Sr₃(PO₄)₂ in P2₁/c, no. 14 by ML-r2SCAN meta-GGA (remark: without LO-TO splitting) → highest Γ-point phonon frequency 1105 cm^-1
LiSnP in R3m, no. 160 by ML-r²SCAN+rVV10 → modulus of elasticity in shear 23.4 GPa
NiB on InP(001) by ML-r2SCAN meta-GGA → interfacial energy 0.85 J/m²
a-SiAsSbSe (atomic ratio Si:As:Sb:Se = 31:14:14:41) by an ML model of a learned potential → specific mass 3.90 g/cm^3
CaBeGe₂N₄ in Pc, no. 7 by ML-HSE06+D3 → estimated band gap 4.22 eV
AlGaN₂(101̄0)/CoAl interface by ML-r²SCAN with HSE06 band edges (remark: this method failed a lab check) → n-type Schottky barrier height 1.74 eV
Ca₂PbO₄ in Fd3̄m, no. 227 by ML-r2SCAN meta-GGA → average linear thermal expansion coefficient at 300 K 7.8 ppm/K
Ti₃Ru₄Hf(112̄3) in R3̄m, no. 166 by ML-r2SCAN meta-GGA → surface energy σ 2.97 J/m²